Surrogate-model predictions for possibly hypothetical materials.

When a Sb-for-Ge substitution (Sb$_{\mathrm{Ge}}$) in GeP$_{4}$SiZn$_{2}$ [I$\bar{4}$] is calculated with ML-r²SCAN with HSE06 band edges (remark: further charges may be stable), the charge-state transition level (0/-1) referenced to the VBM is 1.9 eV.
We ran ML-HSE06 on a Hf-for-Y substitution (Hf$_{\mathrm{Y}}$) in O$_{7}$Si$_{2}$Y$_{2}$ [P2$_{1}$/c] (remark: further charges may be stable) and found that its charge-state transition level (0/-1) referenced to the VBM is 6.6 eV.
We ran ML-HSE06 on C on P's site in ZnAl6SiP8 [Imm2] (remark: further charges may be stable) and found that its charge-state transition level (0/-1) referenced to the VBM is 0.1 eV.
When a N-for-O substitution (N$_{\mathrm{O}}$) in GeO$_{8}$Y$_{4}$ [Pnma] is calculated with ML-r²SCAN with HSE06 band edges (remark: further charges may be stable), the charge-state transition level (0/-1) referenced to the VBM is 1.5 eV.
When Li on Al's site in AlAsGe2P4 [I-4] is calculated with ML-r²SCAN with HSE06 band edges (remark: further charges may be stable), the charge-state transition level (0/-1) referenced to the VBM is 0.1 eV.
When a Nb-on-Se antisite defect (Nb$_{\mathrm{Se}}$) in Nb$_{2}$O$_{9}$Se$_{2}$ [P2$_{1}$/c] is calculated with ML-DD-RSH-CAM (remark: further charges may be stable), the charge-state transition level (0/-1) referenced to the VBM is 4.4 eV.
We ran ML-r²SCAN with HSE06 band edges on a P-for-Al substitution (P$_{\mathrm{Al}}$) in silver indium aluminum oxide Ag$_{2}$InAlO$_{4}$ [P$\bar{3}$m1] (remark: further charges may be stable) and found that its charge-state transition level (0/-1) referenced to the VBM is 2.5 eV.
When a Hf vacancy (V$_{\mathrm{Hf}}$) in cerium hafnium oxide CeHf$_{3}$O$_{8}$ [P$\bar{1}$] is calculated with ML-r²SCAN with HSE06 band edges (remark: further charges may be stable), the charge-state transition level (0/-1) referenced to the VBM is 1.7 eV.
When an As-for-Se substitution (As$_{\mathrm{Se}}$) in mercury magnesium selenide HgMg$_{7}$Se$_{8}$ [F$\bar{4}$3m] is calculated with ML-r²SCAN+rVV10 with HSE06 band edges (remark: further charges may be stable), the charge-state transition level (0/-1) referenced to the VBM is 1.2 eV.
We ran ML-HSE06 on N on O's site in Li3NbO4 [I-43m] (remark: further charges may be stable) and found that its charge-state transition level (0/-1) referenced to the VBM is 2.0 eV.
When N on O's site in Sr3MgPtO6 [R-3c] is calculated with ML-HSE06 (remark: further charges may be stable), the charge-state transition level (0/-1) referenced to the VBM is 2.1 eV.
When a N-for-O substitution (N$_{\mathrm{O}}$) in La$_{2}$O$_{4}$ [C2/m] is calculated with ML-r²SCAN with HSE06 band edges (remark: further charges may be stable), the charge-state transition level (0/-1) referenced to the VBM is 2.7 eV.
We ran ML-HSE06 on a Se-for-S substitution (Se$_{\mathrm{S}}$) in titanium sulfide TiS$_{2}$ [P$\bar{3}$m1] (remark: further charges may be stable) and found that its charge-state transition level (0/-1) referenced to the VBM is 0.8 eV.
When a Ge-for-Zr substitution (Ge$_{\mathrm{Zr}}$) in zirconium oxide ZrO$_{2}$ [P2$_{1}$/c] is calculated with ML-r²SCAN with HSE06 band edges (remark: further charges may be stable), the charge-state transition level (0/-1) referenced to the VBM is 4.1 eV.
We ran ML-DD-RSH-CAM on a Se vacancy (V$_{\mathrm{Se}}$) in Be$_{3}$GaMn$_{3}$O$_{6}$Sc$_{2}$Se$_{3}$ [P1] (remark: further charges may be stable) and found that its charge-state transition level (0/-1) referenced to the VBM is 2.4 eV.
We ran ML-r²SCAN with HSE06 band edges on a Li-for-Ca substitution (Li$_{\mathrm{Ca}}$) in weberite Ca$_{2}$O$_{7}$Sb$_{2}$ (remark: further charges may be stable) and found that its charge-state transition level (0/-1) referenced to the VBM is 1.2 eV.
When N on O's site in Cr2W2O9 [Pmmn] is calculated with ML-r²SCAN with HSE06 band edges (remark: further charges may be stable), the charge-state transition level (0/-1) referenced to the VBM is 1.4 eV.
When a Li-for-Mg substitution (Li$_{\mathrm{Mg}}$) in cesium magnesium hydride Cs$_{4}$Mg$_{3}$H$_{10}$ [Cmce] is calculated with ML-r²SCAN with HSE06 band edges (remark: further charges may be stable), the charge-state transition level (0/-1) referenced to the VBM is 1.5 eV.
We ran ML-r²SCAN with HSE06 band edges on Ca on Y's site in CaY2ZrO6 [R3] (remark: further charges may be stable) and found that its charge-state transition level (0/-1) referenced to the VBM is 1.1 eV.
We ran ML-DD-RSH-CAM on Ti on Sr's site in Sr4Hf3GeO12 [P-1] (remark: further charges may be stable) and found that its charge-state transition level (0/-1) referenced to the VBM is 6.1 eV.
When N on Te's site in HfGeTe6 [C2/m] is calculated with ML-HSE06 (remark: further charges may be stable), the charge-state transition level (0/-1) referenced to the VBM is 0.0 eV.
We ran ML-r²SCAN with HSE06 band edges on a N-for-O substitution (N$_{\mathrm{O}}$) in C$_{2}$CaO$_{4}$ [Pmna] (remark: further charges may be stable) and found that its charge-state transition level (0/-1) referenced to the VBM is 3.2 eV.
When Li vacancy in Li3BiO3 [I-43m] is calculated with ML-HSE06 (remark: further charges may be stable), the charge-state transition level (0/-1) referenced to the VBM is 0.8 eV.
We ran ML-r²SCAN with HSE06 band edges on a F vacancy (V$_{\mathrm{F}}$) in CaFGaHg$_{2}$O$_{4}$ [I4/mcm] (remark: further charges may be stable) and found that its charge-state transition level (0/-1) referenced to the VBM is 2.5 eV.
When Al on Si's site in Ag2SiS3 [Cmc21] is calculated with ML-DD-RSH-CAM (remark: further charges may be stable), the charge-state transition level (0/-1) referenced to the VBM is 0.3 eV.
When a S-for-Cl substitution (S$_{\mathrm{Cl}}$) in BrCl$_{3}$Mg$_{2}$ [R$\bar{3}$m] is calculated with ML-r²SCAN+rVV10 with HSE06 band edges (remark: further charges may be stable), the charge-state transition level (0/-1) referenced to the VBM is 2.5 eV.
We ran ML-HSE06 on a Co-for-Ta substitution (Co$_{\mathrm{Ta}}$) in gamma-NOTa (remark: further charges may be stable) and found that its charge-state transition level (0/-1) referenced to the VBM is 0.9 eV.
When a F-for-O substitution (F$_{\mathrm{O}}$) in Ag$_{2}$O$_{3}$S [P2$_{1}$/c] is calculated with ML-HSE06 (remark: further charges may be stable), the charge-state transition level (0/-1) referenced to the VBM is 2.1 eV.
We ran ML-r²SCAN+rVV10 with HSE06 band edges on a Sn vacancy (V$_{\mathrm{Sn}}$) in Cs$_{2}$IrSeSnTe$_{8}$ [P$\bar{1}$] (remark: further charges may be stable) and found that its charge-state transition level (0/-1) referenced to the VBM is 0.5 eV.
When a Cl-for-O substitution (Cl$_{\mathrm{O}}$) in Cs$_{2}$GeMg$_{3}$O$_{13}$P$_{2}$Th [P2/c] is calculated with ML-DD-RSH-CAM (remark: further charges may be stable), the charge-state transition level (0/-1) referenced to the VBM is 6.1 eV.
When a Sc-for-Al substitution (Sc$_{\mathrm{Al}}$) in gallium aluminum oxide GaAlO$_{3}$ [Pna2$_{1}$] is calculated with ML-HSE06 (remark: further charges may be stable), the charge-state transition level (0/-1) referenced to the VBM is 5.6 eV.
We ran ML-r²SCAN+rVV10 with HSE06 band edges on P on S's site in GeS2 [I41/acd] (remark: further charges may be stable) and found that its charge-state transition level (0/-1) referenced to the VBM is 1.8 eV.